Estimated by a model fitted to DFT

1. HfZrO4 (Pc), Cd on Hf's site next to Zn on Hf's site, an ordered alloy: ML-estimated hybrid DFT (HSE06) pairing energy for neutral pair from neutral constituents (positive = bound) 1.03 eV